Neural-network predictions for known or invented materials:

Formula & Symmetry & Theory & Remark & Result \\
\hline
Y4SnSe2S & Imma & ML-r²SCAN+rVV10 & - & shear modulus 46 GPa \\
Zr2Te5 bilayer & - & ML-r²SCAN+rVV10 & this method failed a lab check & work of separation 0.36 J/m^2 \\